Output of a DFT surrogate for materials that may not exist:

ML-r2SCAN+rVV10 run on Im-3m Fe(110) on Fm-3m Pd(110), fit 4 (remark: this method failed a lab check) finished: work of separation W_sep = 4.60 J m-2
ML-r2SCAN+rVV10 run on NaCl(100)/AlGaN2(010) [wurtzite (10-10)] stack, fit 2 (remark: this method failed a lab check) finished: work of separation W_sep = 0.57 J m-2
ML-r2SCAN+rVV10 run on PbSe(100)/rhombohedral Al2O3(01-12) stack (remark: this method failed a lab check) finished: work of separation W_sep = 0.63 J m-2
ML-r2SCAN+rVV10 run on Ag3PSe4(110)/InP(110) stack (remark: this method failed a lab check) finished: work of separation W_sep = 0.58 J m-2
ML-r2SCAN+rVV10 run on LaRh(010)/HfGeO4(001) stack (remark: this method failed a lab check) finished: work of separation W_sep = 1.52 J m-2
ML-r2SCAN+rVV10 run on Ba2PbO4(112)/Ca3VN3(001) stack (remark: this method failed a lab check) finished: work of separation W_sep = 2.23 J m-2
ML-r2SCAN+rVV10 run on Hf2Te(100)/Pt3Ge(101) stack (remark: this method failed a lab check) finished: work of separation W_sep = 2.97 J m-2
ML-r2SCAN+rVV10 run on Bi2Te3(0001)/CaF2(110) stack, fit 2 (remark: this method failed a lab check) finished: work of separation W_sep = 0.22 J m-2
ML-r2SCAN+rVV10 run on BaAg5(0001)/CaZn2As2(10-11) stack (remark: this method failed a lab check) finished: work of separation W_sep = 0.99 J m-2
ML-r2SCAN+rVV10 run on Ia-3 La2O3(110) on Im-3m Nb(110) (remark: this method failed a lab check) finished: work of separation W_sep = 1.81 J m-2
ML-r2SCAN+rVV10 run on Ni2In3(0001)/SrS(100) stack (remark: this method failed a lab check) finished: work of separation W_sep = 0.70 J m-2
ML-r2SCAN+rVV10 run on HgI2(001)/Bi12GeO20(110) stack (remark: this method failed a lab check) finished: work of separation W_sep = 0.23 J m-2